Machine-learning estimates, not calculations

When Fd-3m MgCu2(111) on Fm-3m Ir(100) is calculated with surrogate r2SCAN+rVV10, the work of separation W_sep is 4.76 J/m². We ran surrogate r2SCAN+rVV10 on the Mg(10-11)/Tm2O2S(01-11) interface (remark: this method failed a lab check: work of separation) and found that its work of separation W_sep is 1.31 J/m². When the W5Si3(100)/Sr4P2O(001) interface is calculated with surrogate r2SCAN+rVV10 (remark: this method failed a lab check: work of separation), the work of separation W_sep is 1.7 J/m². We ran surrogate r2SCAN+rVV10 on Fm-3m Ir(100) on Pnma NdGaO3(110) (remark: this method failed a lab check: work of separation) and found that its work of separation W_sep is 1.83 J/m². We ran surrogate r2SCAN+rVV10 on the ZrRu(100)/ZrS3(001) interface (remark: this method failed a lab check: work of separation) and found that its work of separation W_sep is 3.69 J/m². When the YbSi2(11-20)/Re(0001) interface is calculated with surrogate r2SCAN+rVV10, the work of separation W_sep is 3.45 J/m². We ran surrogate r2SCAN+rVV10 on the CaTe(100)/GaBO3(10-14) interface and found that its work of separation W_sep is 0.73 J/m². When Cmcm FeAl6(100) on P42/nmc ZrO2(100) is calculated with surrogate r2SCAN+rVV10 (remark: this method failed a lab check: work of separation), the work of separation W_sep is 1.96 J/m². When the LaCuO3(01-12)/Ir(111) interface is calculated with surrogate r2SCAN+rVV10, the work of separation W_sep is 3.23 J/m². We ran surrogate r2SCAN+rVV10 on the PtSn(10-10)/VTc(111) interface and found that its work of separation W_sep is 3.09 J/m². When Fd-3m LaRu2(111) on P4/mmm FePt(101) is calculated with surrogate r2SCAN+rVV10, the work of separation W_sep is 3.03 J/m². We ran surrogate r2SCAN+rVV10 on the CoSi2(111)/Cr5B3(112) interface and found that its work of separation W_sep is 5.05 J/m². When the Li2Te(111)/CaMgC2O6(10-14) interface is calculated with surrogate r2SCAN+rVV10, the work of separation W_sep is 0.69 J/m². When the NdSb(100)/LaBO3(101) interface is calculated with surrogate r2SCAN+rVV10 (remark: this method failed a lab check: work of separation), the work of separation W_sep is 0.66 J/m². When the LaNi2(100)/SrNbO3(010) interface is calculated with surrogate r2SCAN+rVV10, the work of separation W_sep is 2.18 J/m². We ran surrogate r2SCAN+rVV10 on the Ni(001)/ZrSi(210) interface (remark: this method has passed no lab check, and failed one on pairs that react) and found that its work of separation W_sep is 3.98 J/m². When Im-3m Ir3Ge7(100) on Pnma Fe3C(110) is calculated with surrogate r2SCAN+rVV10, the work of separation W_sep is 2.83 J/m². We ran surrogate r2SCAN+rVV10 on the Cu3NbS4(110)/CrSi2(10-10) interface and found that its work of separation W_sep is 1.75 J/m². When P63/mmc Hf(0001) on I4/mcm Ir3Si(110) is calculated with surrogate r2SCAN+rVV10, the work of separation W_sep is 6.66 J/m². We ran surrogate r2SCAN+rVV10 on the Nb2AlC(10-10)/Ta2B(101) interface and found that its work of separation W_sep is 3.31 J/m². When the GeSe(100)/OsAl2(101) interface is calculated with surrogate r2SCAN+rVV10, the work of separation W_sep is 1.79 J/m². When the Nb3Sn(110)/SrNb2O6(010) interface is calculated with surrogate r2SCAN+rVV10 (remark: this method failed a lab check: work of separation), the work of separation W_sep is 2.16 J/m². When the FePt(100)/Ti3AlC(100) interface is calculated with surrogate r2SCAN+rVV10, the work of separation W_sep is 4.25 J/m². We ran surrogate r2SCAN+rVV10 on the CrSb(10-10)/Nb21S8(100) interface and found that its work of separation W_sep is 2.26 J/m². We ran surrogate r2SCAN+rVV10 on the Ir(001)/W2B(101) interface (remark: this method has passed no lab check, and failed one on pairs that react) and found that its work of separation W_sep is 6.38 J/m². We ran surrogate r2SCAN+rVV10 on the Cu3Sn(100)/Ti5Al2C3(0001) interface and found that its work of separation W_sep is 3.63 J/m². When the V3S(110)/Nb(110) interface is calculated with surrogate r2SCAN+rVV10, the work of separation W_sep is 3.89 J/m². When the HfSi(110)/bcc W(100) interface is calculated with surrogate r2SCAN+rVV10, the work of separation W_sep is 4.55 J/m². When Fd-3m LaMg2(110) on Im-3m Ra(110) is calculated with surrogate r2SCAN+rVV10, the work of separation W_sep is 0.93 J/m². When P4/mmm MnPt(001) on Im-3m Nb(110) is calculated with surrogate r2SCAN+rVV10, the work of separation W_sep is 4.44 J/m². We ran surrogate r2SCAN+rVV10 on P6222 NbGe2(10-10) on Fm-3m Cu(110) and found that its work of separation W_sep is 2.85 J/m². We ran surrogate r2SCAN+rVV10 on P63/mcm Zr5Ge3(10-10) on Fm-3m Rb2Se(110) (remark: this method failed a lab check: work of separation) and found that its work of separation W_sep is 1.04 J/m².